Calculated results with some random noise added

[approximate HSE06] HfO2, Ta_Hf bound to a nearest-neighbour Hf vacancy carrying total charge -3, polar orthorhombic: activation energy for migration (along [0 0 1]) = 3.1 eV